Estimates, from a fitted model

Columns: ML-estimated ionization energy [eV]; ML-estimated melting point T_m [K]; ML-estimated band gap [eV]; ML-estimated thermal conductivity [W/(m K)]
ZrSe0.91S1.09: 6.55, 1600, 1.4, 6.5
Br5Eu4: 4.07, 1100, 1.8, 1.0
TiH6CNCl3: 6.96, 450, 2.7, 1.6
As2Be4Cd5P4: 4.87, 1300, 1.1, 3.5
Ag3BiTe3: 4.97, 810, 0.70, 0.27
GaK3P2: 2.75, 1000, 1.5, 1.7
SnAs2H5CBr3: 6.05, 440, 2.3, 1.0
PPtS3 (C2/m, monoclinic): 6.44, 880, 1.9, 6.0